Estimates, from a fitted model

ML-estimated C11 [GPa]
PtI2Br6 (Fm-3m) | 19.4
Ni0.6Pt0.4 | 304
Ho₂Te₃ | 78
Hf₀.₈Y₀.₂O₁.₉₀₉ | 357
FeAg | 156
YbCo₃ | 175
LaFe₄Sn₁₂ | 140
Ag₀.₉₇Au₀.₀₃ | 128